Calculated results with some random noise added

[approximate HSE06] wurtzite GaN in P6₃mc, Ca–Mn defect pair (Ca(Ga)–Mn(Ga)): transition level above valence band (+1/0) = 0.38 eV
[approximate HSE06] HfO2 in Pca21, Si on Hf's site next to Y on Hf's site: binding energy (positive if they attract) (Si_Hf(-2) + Y_Hf(-1) → Si_Hf–Y_Hf(-3)) = 0.16 eV
[approximate r2SCAN] Al2O3 in R-3c, La migration by the vacancy mechanism, corundum, on Al's site, paired with a vacancy of Al, charge -3 (remark: The lowest form has the vacancy as far from the guest as the definition allows, so they may repel, and be kept together only by the definition): migration barrier (in all three dimensions) = 2.98 eV
[approximate HSE06] SiC in F4̄3m, Si-vacancy-assisted migration of Si-site P, 3C, +1 charge state (remark: In r2SCAN the search met a form with two or more host atoms on other elements' sites, 3.4 eV under the path's top; The program warned of excitonic_instability at the lowest form or on the highest hop, so an electronic state may not be the lowest; At the highest saddle the closed shell isn't the lowest electronic state; If the spin changes on the way, to 2 unpaired electrons, the barrier in r2SCAN could be as low as 5.68 eV; If the spin changes on the way, to 2 unpaired electrons, the barrier in HSE06 could be as low as 6.40 eV): migration barrier (in all three dimensions) = 6.82 eV